Crystal; Symmetry; Case; Theory; Remark; Result
K9Rb2Ag3Sb2MoO12; P1; -; ML-HSE06; -; estimated energy gap 2.1 eV
Cs3AcF6; P21/c; (10-1) face, from the bulk band edges; ML-HSE06; -; ionisation energy 7.8 eV
AuZr/SiO2; -; -; ML-r2SCAN; "a learned potential made the glass; this method failed a lab check"; effective work function (EWF) 3.9 eV
KLi2NbS4; I-42m; -; ML-HSE06; -; estimated energy gap 3.0 eV
K0.5Na0.5TaO3–SrSn0.25Ti0.75O3 heterointerface, pseudomorphic on GdScO3(001); -; -; an ML model of a dielectric-dependent hybrid+SOC; this method failed a lab check; valence band discontinuity ΔE_v (positive if higher in the first layer) -0.1 eV
melt-quenched amorphous Al0.55Hf0.19Zr0.17La0.09OxNy (N/(N+O) = 0.2); -; -; ML-r2SCAN with HSE06's shift; "a learned potential made the glass; this method failed a lab check"; estimated Tauc band gap 4.2 eV
Ca5YAsPb5; C2/c; -; ML-LDA; -; enthalpy of formation -0.7 eV/atom
monolayer InSe on VS2; -; -; ML-r2SCAN+rVV10 with HSE06 band edges; this method failed a lab check; n-type Schottky barrier height 1.4 eV